| compound | space group | functional | optical reflectivity R at 633 nm [%] |
|---|---|---|---|
| Ti<sub>3</sub>Ni<sub>2</sub>P<sub>12</sub>Pd<sub>4</sub> | Fddd | ML-r2SCAN | 50.4 |
| CsAg<sub>2</sub>S<sub>3</sub> | Cmc2<sub>1</sub> | ML-r2SCAN | 9.8 |
| AuCu<sub>2</sub>Ge<sub>2</sub> | C2/m | ML-r2SCAN | 69.3 |
| Pt<sub>2</sub>Zn<sub>4</sub>Sr<sub>2</sub>O<sub>11</sub> | P4<sub>2</sub>/nnm | ML-r2SCAN | 14.2 |
| RhNiBaGe<sub>2</sub> | P4/nmm | ML-r2SCAN | 55.6 |
| NiY<sub>2</sub>Sb<sub>2</sub> | P6<sub>3</sub>/mmc | ML-r2SCAN | 43.2 |
| Ga<sub>7</sub>AlMn<sub>4</sub>Sc<sub>24</sub> | P-62m | ML-r2SCAN | 53.3 |
| In<sub>2</sub>CuNi<sub>3</sub>Hf<sub>2</sub> | P3m1 | ML-r2SCAN | 42.2 |